Formula	Symmetry	Case	Functional	Remark	Result
Ni2RhTe3	P2_1/m	-	ML-r2SCAN+rVV10	-	tensile modulus 59 GPa
TiLa2Pt	R3m	-	ML-r2SCAN meta-GGA	-	real permittivity ε′ at 633 nm -7.9
barium hexafluoroiridate(IV) (BaIrF6)	P-1	-	ML-r2SCAN meta-GGA	-	predicted minimum direct energy gap 0.52 eV
AlInAs2(112) [zincblende (110)]/Ba4Ta2O9(10-10)	-	-	ML-r2SCAN+rVV10 with HSE06 band edges	-	conduction band offset (AlInAs2 relative to Ba4Ta2O9) -2.58 eV
CaS3O9	P2_1	-	ML-r2SCAN meta-GGA	-	strongest infrared line wavenumber 1149 cm⁻¹
BaAg2Al	P6_3/mmc	-	ML-r2SCAN meta-GGA	-	universal anisotropy 1.31
Sc2Pd3P3	Pmmm	-	ML-r2SCAN meta-GGA	-	E_coh per atom 4.84 eV/atom
ScPt6Zn6	Immm	-	ML-r2SCAN meta-GGA	-	VLT (10 nm film) 23.9 %
Ba2Ta4Co3Pd6O20	I41/amd	-	ML-r2SCAN+U	-	phonon free energy at 298 K 29 meV/atom
Pb(001) on Ta2C(0001) (anti-CdI2 structure)	-	-	ML-r2SCAN+rVV10	this method failed a lab check	equilibrium contact angle 0 degrees
MgGa4	P4/mmm	-	ML-r2SCAN meta-GGA	-	lightness (L*) 92.2
CrCo12Mg3	P4/mmm	-	ML-r2SCAN meta-GGA	-	minimum plasma frequency 3.18 eV
LaAg11Cu	C2/m	-	ML-r2SCAN meta-GGA	-	electrical resistivity times electron mean free path (ρ·λ) for transport along the best axis 14.8 ×10⁻¹⁶ Ω m²
BaFeGa	P2_13	-	ML-r2SCAN meta-GGA	-	absorptive part of the interband relative permittivity at 0.5 eV 34.4
Y6Mg7Te3Pd19	P4/mmm	-	ML-r2SCAN meta-GGA	-	Fermi-level DOS including spin-orbit effects 0.327 per eV per atom
V4In6GeTe17	F-43m	-	ML-r2SCAN meta-GGA	-	universal anisotropy 0.282
Re2P/CdSe(0001) metal-semiconductor junction	-	-	ML-r2SCAN with HSE06 band edges	this method failed a lab check	φ_Bp 1.58 eV
Sr2MnAl2Si3O12(OH)	P2_1/m	(102) slab, from the bulk band edges	ML-HSE06 hybrid DFT	-	E_vac − E_CBM 3.55 eV
Ni3Zn(OH)6F2	R-3m	-	ML-r2SCAN and HSE06	-	highest longitudinal-optic (LO) polar mode frequency 3768 cm⁻¹
CoAu7Ga2	I4/mmm	-	ML-r2SCAN meta-GGA	-	mean imaginary part of the interband dielectric function from 800 to 2500 nm 53.7
Ru(0001) on top of RuSi(110)	-	-	ML-r2SCAN+rVV10	this method failed a lab check	equilibrium contact angle 61 degrees
Si5Te3	P21/m	-	ML-r2SCAN+rVV10	-	predicted minimum direct energy gap 0.54 eV
SrMg3Al	P4/nmm	-	ML-r2SCAN meta-GGA	-	bare conduction-electron plasma energy E_p 4.47 eV
Ba2OSe	P4/nmm	-	ML-r2SCAN+rVV10 and r2SCAN	-	electron polaron effective mass 0.72 m₀